Approximate values: calculated results with some random noise added.

For the n-SBH of YMg(100) on LaCuO2(01-12) (remark: this method failed a lab check: a barrier's change between two metals on one substrate), approximate r²SCAN+rVV10 with HSE06 band edges yields 0.7 eV.
Density functional theory with approximate HSE06 puts the shift of the VBO and CBO (In0.5Al0.5As − In0.5Ga0.5As) for iron incorporated on aluminum, gallium or indium sites at the interface between In0.5Al0.5As and the In0.5Ga0.5As(001) substrate (1.44×10¹⁴ per cm²) at -0.01 eV.
For reference, the approximate r²SCAN with HSE06 band edges n-SBH for WP2 on 4H-SiC(0001) (remark: this method failed its lab check) is about 1.85 eV.
Note on monolayer antimonene stacked on monolayer In2Se3-tet: conduction band offset of antimonene with respect to In2Se3-tet with approximate r²SCAN+rVV10 with HSE06 band edges is 0.64 eV.
The approximate r²SCAN+rVV10 prediction for the interfacial work of separation of bilayer LaBr2 is about 0.12 J/m2.
For reference, the approximate HSE06 ε(+2/0) − E_v for an oxygen-site vacancy (V_O) in tetragonal SnO is 0.24 eV.
The table lists the approximate r²SCAN (VASP, relaxed, spin orbit: False) segregation energy ΔE_seg vs. bulk for the Sn-for-Si substitution in layer 2 of a-Ti0.50Si0.50/Si interface sample 9 (site 2, NN: 2 Ti + 4 Si) as about -0.02 eV.
The bulk-to-interface segregation energy ΔE_seg (GaP bulk reference) for Li in an interfacial interstitial site of the GaP/Si(001) heterostructure (1.69×10¹⁴ per cm²), according to approximate HSE06, is -0.3 eV.
The solute segregation energy at the strongest trapping site obtained with approximate r2SCAN for the Hf impurity in Ag at T = 800 K is about 0.2 eV.
We report the approximate r2SCAN ideal work of separation with unrelaxed surfaces for a crystalline NbPt gate on amorphous HfO2 (remark: a learned potential made the glass) as about 3.0 J/m2.
Based on approximate PBE0, the ε(+2/+1) − E_v for a complex of a nitrogen-on-boron antisite and a boron-site vacancy (N_B–V_B) in h-BN (#194) (remark: N_B–v_B(+2) may not be converged) is estimated at 1.45 eV.
With exchange and correlation described by approximate r2SCAN, the energy of the highest-lying transition state in which the impurity atom moves for V_Ta-mediated Zr_Ta diffusion in TaN (#187, WC-type) is about 1.72 eV.
Note on the Cd-on-Ga or Cd-on-In substitutional defect at the interface of In0.25Ga0.75As on (001) GaAs (1.56×10¹⁴ per cm²): bulk-to-interface segregation energy ΔE_seg (GaAs bulk reference) with approximate HSE06 is about -0.3 eV.
Approximate r2SCAN | Sb solute in hcp Co at 600 K | segregation free energy at grain boundaries (ΔF_seg) | -0.4 eV
Modelling monolayer WSe2 stacked on monolayer MoxW1−xSe2 (x = 0.25) (remark: this method failed a lab check: barrier for holes) with approximate r²SCAN+rVV10 with HSE06 band edges, one finds that the valence band offset of Mo0.25W0.75Se2 with respect to WSe2 is about -0.58 eV.
The entry for B substituting for Si in atomic plane 4 of the interface between amorphous Ti0.50(Si,Ge)0.50 and Si0.5Ge0.5 (site 2, coordinated by 2 Ge and 2 Si, sample 13) records the approximate r²SCAN (VASP, relaxed) electron barrier height shift as about 0.46 eV.
